Neural-network predictions (not simulated directly).

ML-hybrid DFT (HSE06) run on K₃Li₃Si₃Se₃S₈ (space group C2/m, monoclinic) finished: predicted band gap = 2.84 eV
ML-r2SCAN+rVV10 run on single-layer PtSe₂ on a TiN(100) electrode finished: unrelaxed work of separation = 1.02 J/m²
ML-r2SCAN+rVV10 with HSE06 band edges run on I4/mmm TaNi2(001) on Cmce KO(110) (remark: this method failed a lab check) finished: electron barrier = 2.34 eV
ML-hybrid DFT (HSE06) run on GeAgSb2 (space group P212121) finished: formation energy = 0.08 eV per atom